As for B5Os2 (C2/c, No. 15), its ML-estimated formation enthalpy is -0.23 eV/atom.